A fitted model's guesses (not calculations)

cubic Ni7H8 [#225], (331)-oriented surface by ML-RPBE -> adsorption energy of Cl by RPBE -0.9 eV
cubic Ga6Sm2B [#225], (111)-oriented surface by ML-RPBE -> adsorption energy of CO by RPBE -0.6 eV